These calculated values have been blurred a little, so none is exact

Crystal	Symmetry	Case	Theory	Remark	Result
hexagonal GaN	-	oxygen in place of one nitrogen atom beside a F_N substitution	approximate HSE06	-	binding energy (positive if they attract) (Fermi level at mid-gap) -0.48 eV
quartz (SiO2)	P3221	N on the O sublattice and the Mg-on-Si substitution side by side	approximate HSE06	Mg_Si–N_O can rearrange into a lower defect; the host may rearrange around Mg_Si(0)	binding energy for all-neutral constituents 2.78 eV